# Approximate values from a learned model for possibly hypothetical materials (not calculations)

ML-r²SCAN gives the (130) surface of Sr2YScTe5 (space group Cmc21) (from the bulk band edges) an ionization potential of 4.8 eV.